Within ML-r2SCAN, Pt in the W matrix (T = 450 K) is found to have a GB segregation free energy of -1.76 eV. Within ML-r2SCAN, Rh in Cu at 600 K is found to have a GB segregation free energy of -0.13 eV. Within ML-r2SCAN, Y in the Al matrix (T = 550 K) is found to have a GB segregation free energy of -0.93 eV. Within ML-r2SCAN, Pt in the Ir matrix (T = 600 K) is found to have a GB segregation free energy of -0.32 eV. Within ML-r2SCAN, Sn in Ru at 500 K is found to have a GB segregation free energy of -0.70 eV. Within ML-r2SCAN, Sr in Cu at 750 K is found to have a GB segregation free energy of -1.94 eV. Within ML-r2SCAN, Sn in the Co matrix (T = 600 K) is found to have a GB segregation free energy of -0.65 eV. H in the Al matrix (T = 900 K) was studied in ML-r2SCAN, where its GB segregation free energy equals -0.18 eV. Au in Pt at 800 K was studied in ML-r2SCAN, where its GB segregation free energy equals -0.15 eV. Br in the Ti matrix (T = 800 K) was studied in ML-r2SCAN, where its GB segregation free energy equals -0.53 eV. Hg in the Cu matrix (T = 700 K) was studied in ML-r2SCAN, where its GB segregation free energy equals -0.52 eV. La in the Al matrix (T = 550 K) was studied in ML-r2SCAN, where its GB segregation free energy equals -1.81 eV. Within ML-r2SCAN, Ca in Ti at 600 K is found to have a GB segregation free energy of -0.32 eV. Within ML-r2SCAN, O in Cu at 500 K is found to have a GB segregation free energy of -0.87 eV. Within ML-r2SCAN, Tl in the Cu matrix (T = 850 K) is found to have a GB segregation free energy of -0.72 eV. Ba in Rh at 700 K was studied in ML-r2SCAN, where its GB segregation free energy equals -2.15 eV. B in the Ni matrix (T = 850 K) was studied in ML-r2SCAN, where its GB segregation free energy equals -1.58 eV. Within ML-r2SCAN, Mg in the Ta matrix (T = 450 K) is found to have a GB segregation free energy of -0.65 eV. Within ML-r2SCAN, Ru in Ni at 800 K is found to have a GB segregation free energy of -0.23 eV. Within ML-r2SCAN, N in the Ir matrix (T = 900 K) is found to have a GB segregation free energy of -1.09 eV. Within ML-r2SCAN, Bi in the Ag matrix (T = 550 K) is found to have a GB segregation free energy of -0.33 eV. Ni in the Ru matrix (T = 800 K) was studied in ML-r2SCAN, where its GB segregation free energy equals -0.38 eV. Within ML-r2SCAN, Sb in the Mo matrix (T = 600 K) is found to have a GB segregation free energy of -1.13 eV. In in the Ag matrix (T = 450 K) was studied in ML-r2SCAN, where its GB segregation free energy equals -0.14 eV. Mo in the Al matrix (T = 650 K) was studied in ML-r2SCAN, where its GB segregation free energy equals -0.34 eV. Mn in the Au matrix (T = 800 K) was studied in ML-r2SCAN, where its GB segregation free energy equals -0.05 eV. Within ML-r2SCAN, Sc in the Pt matrix (T = 600 K) is found to have a GB segregation free energy of -0.15 eV. Within ML-r2SCAN, Sb in the Co matrix (T = 900 K) is found to have a GB segregation free energy of -0.66 eV. Fe in Ta at 550 K was studied in ML-r2SCAN, where its GB segregation free energy equals -0.92 eV. Rh in the Pd matrix (T = 500 K) was studied in ML-r2SCAN, where its GB segregation free energy equals -0.11 eV. Tl in the Al matrix (T = 750 K) was studied in ML-r2SCAN, where its GB segregation free energy equals -0.74 eV. Within ML-r2SCAN, Sc in the Al matrix (T = 550 K) is found to have a GB segregation free energy of -0.38 eV.